Learned estimates of DFT results for possibly hypothetical materials (not calculations):

[ML-r2SCAN] LuSbO4 in C2/c: cohesive energy (E_coh) = 5.6 eV atom⁻¹
[ML-r2SCAN] barium yttrium tin nitride (BaY2SnN4) in Pbcn: second-order elastic constant C66 = 67 GPa
[ML-r2SCAN] AgRhSeS4 in Imma, at 300 kelvin: anharmonic phonon linewidth as a percentage of phonon frequency (weighted by heat capacity) = 2.0
[ML-r2SCAN] VCuGeRh in P4mm: second-order elastic constant C11 = 249 GPa